Estimates, from a fitted model

Columns: ML-estimated thermal conductivity [W/(m K)]; ML-estimated Youngs modulus [GPa]; ML-estimated bulk modulus B [GPa]
Sr4ErB3O10 = 1.56 102 81
Rb2ZrSe3 (rubidium zirconium selenide) = 0.94 28.6 20.6
Cs5GaSe4 (cesium gallium selenide) (No. 61) = 0.56 16.6 15.3
Co0.74Ni0.26TiO3 (cobalt nickel titanium oxide) = 3.03 200 181
AsK3S3 = 1.12 22.1 17.6
AsLaS2Te = 0.87 51 40.2
InGeSe3 = 1.47 43.7 38.2
V9Ir3WO30 (vanadium iridium tungsten oxide) = 3.27 79 65